Ba2AlSbSe2 (space group Pnma), (001) surface
functional: ML-r²SCAN
ionization potential: 3.30 eV

AgMg₂Ir₂₁O₄₈ (space group #1)
functional: ML-r²SCAN
bulk modulus: 198 GPa

(201̄)-oriented Sr₂Cu(AsO₄)₂ surface (space group #12), from the bulk band edges
functional: ML-HSE06
ionization potential: 6.37 eV

La₃PdAu₃ (space group #44)
functional: ML-r²SCAN
shear modulus: 15.1 GPa

In (space group I4/mmm), dilute Co solute
functional: ML-r²SCAN
heat of solution from its element: 1.48 eV

a-Be₀.₈Zr₀.₂O₁.₂ on monolayer WS₂
functional: ML-r2SCAN with hybrid band edges
remark: a learned potential made the glass; this method failed a lab check
electron barrier: 2.65 eV

Sn(100) on BeAl2O4(101) (olivine structure)
functional: ML-r2SCAN+rVV10 with HSE06 band edges
electron barrier: 4.57 eV

ZrS₃ (space group #11), substitutional iodine on the sulfur site, growth conditions giving the lowest defect formation energy
functional: ML-r2SCAN+rVV10 with HSE06 band edges
remark: further charges may be stable
formation energy with Fermi level in mid gap: 1.63 eV

amorphous SiO₂/HfO₂ stack with an oxide layer whose cations are 50% aluminum and 50% tantalum
functional: ML-r²SCAN
remark: a learned potential made the glass; this method failed a lab check; the HfO2 is largely crystalline
threshold shift: 0.065 V

amorphous Ga7Ge12Te81
functional: ML-r2SCAN+rVV10
remark: a learned potential made the glass
Young's modulus: 20.4 GPa

Ba₀.₅Sr₀.₅Hf₀.₇₅Ti₀.₂₅O₃/KNbO₃ heterojunction on PbHf₀.₇₅Sn₀.₂₅O₃(001)
functional: an ML model of a dielectric-dependent hybrid + spin-orbit coupling
remark: this method failed a lab check
hole barrier from the first layer into the second: -0.46 eV

Zn₂MnAl₃S₈ (space group #166)
functional: ML-r²SCAN
bulk modulus: 91 GPa